Estimated by a model fitted to DFT

| Crystal | Symmetry | System | Functional | Remark | Result |
|---|---|---|---|---|---|
| 4H-SiC | - | nearest-neighbor pair of a Cr_i interstitial and carbon substituting for silicon | estimated HSE06 | shallow levels aren't counted | location of ε(+2/+1) above the valence band edge 1.04 eV |
| monoclinic ZrO2 | P21/c | first-neighbour pair formed by a single Si atom replacing Zr and Fe at an interstitial site | surrogate HSE06 | - | equilibrium binding energy at mid-gap 0.96 eV |
| wurtzite GaN | - | Se_N-Li_i complex | ML-estimated HSE06 | - | binding energy evaluated at the conduction band's bottom -0.35 eV |
| monoclinic HfO2 | - | N_i defect adjacent to one Ca atom in place of a host Hf atom | ML-estimated HSE06 | - | pair binding energy (Ca_Hf(-2) + N_i(-1) → Ca_Hf–N_i(-3)) -0.15 eV |
| BN | F-43m | La on B's site next to Ti on B's site | ML-HSE06 | - | binding energy (positive if they attract) (La_B(+1) + Ti_B(+1) → La_B–Ti_B(+2)) 0.19 eV |
| B4 ZnO | - | first-neighbour pair formed by substitutional Sn on the Zn site and an interstitial Li atom | ML-predicted HSE06 | shallow levels aren't counted | +3/+1 ionization level above the VBM 1.92 eV |
| zinc-blende InP | F-43m | first-neighbour pair formed by the Mo_In substitutional defect and one Cd atom in place of a host In atom | ML-estimated HSE06 | shallow levels aren't counted | thermodynamic +1/0 level above the valence band 0.78 eV |
| rutile TiO2 | - | Mo atom occupying a Ti site paired with a H_i interstitial | estimated HSE06 | - | reaction energy gain for Mo_Ti(0) + H_i(0) → Mo_Ti–H_i(0) 0.04 eV |
| monoclinic Ga2O3 | - | N_i-Ni_i complex | ML-estimated HSE06 | - | neutral-state association energy 1.56 eV |
| diamond cubic silicon | - | substitutional Pt adjacent to substitutional vanadium | ML-predicted HSE06 | - | complex binding energy for n-type limit, EF = Ec (energy cost of separating the pair) 1.01 eV |
| zinc-blende SiGe | F-43m | nitrogen at a germanium site paired with interstitial potassium, an ordered alloy | ML-estimated HSE06 | - | equilibrium binding energy at mid-gap 0.79 eV |
| Si2N2O | Cmc21 | Zn at a site normally held by Si and the Ti_Si substitutional defect side by side | ML-HSE06 | - | energy gain upon Ti_Si(0) + Zn_Si(0) → Ti_Si–Zn_Si(0) 0.52 eV |
| crystalline InGaZnO4, with Ga and Zn ordered in rows | - | F on the O sublattice adjacent to substitutional Na on the In site | ML-estimated HSE06 | shallow levels aren't counted | transition level above valence band (+1/0) 0.32 eV |
| wurtzite AlN | P63mc | Nb on Al's site next to interstitial N | estimated HSE06 | shallow levels aren't counted | ε(+3/+2) above the valence band maximum 0.14 eV |
| α-quartz SiO2 | - | nearest-neighbour pair of the O_i defect and the Zn_Si substitutional defect | estimated HSE06 | shallow levels aren't counted | transition level above valence band (-1/-2) 4.36 eV |
| bixbyite Y2O3 | - | Cl_i-H_i pair | ML-HSE06 | shallow levels aren't counted | ε(+2/+1) − E_V 1.78 eV |
| α-Al2O3 | - | Ti on Al's site next to interstitial Be | ML-predicted HSE06 | shallow levels aren't counted | position of the +1/0 level above the VBM 6.48 eV |
| β-Si3N4 | - | P_Si-Li_i complex | surrogate HSE06 | - | association energy for P_Si(-1) + Li_i(-1) → P_Si–Li_i(-2) 2.45 eV |
| YF3 | - | +2 state of Se in interstitial configuration, orthorhombic | ML-HSE06 | - | long-range migration barrier 1.32 eV |
| bixbyite In2O3 | - | Ca on In's site next to Sb on In's site | ML-predicted HSE06 | - | binding energy of the neutral pair 2.92 eV |
| zinc-blende GaAs | - | nearest-neighbour pair of Ge at a site normally held by Ga and one O atom in place of a host As atom | ML-estimated HSE06 | - | binding energy for Ge_Ga(+1) + O_As(+1) → Ge_Ga–O_As(+2) -0.28 eV |
| CuAu-I ordered InGaAs2 | P-4m2 | Sb_Ga substitutional defect and an empty Ga lattice site side by side, an ordered alloy | surrogate HSE06 | - | binding energy (positive if they attract) (Sb_Ga(+2) + v_Ga(-2) → Sb_Ga–v_Ga(0)) 1.2 eV |
| zinc-blende GaSb | - | B in interstitial configuration with charge 0 | surrogate r2SCAN | - | migration barrier 0.66 eV |
| molybdenite (MoS2) | P63/mmc | O on S's site next to Y on Mo's site | ML-predicted HSE06 | shallow levels aren't counted | thermodynamic -1/-2 level above the valence band 0.78 eV |
| zircon (ZrSiO4) | - | La_Si-Mo_Si pair | ML-HSE06 | - | energy lowering upon pairing, La_Si(0) + Mo_Si(+2) → La_Si–Mo_Si(+2) 0.3 eV |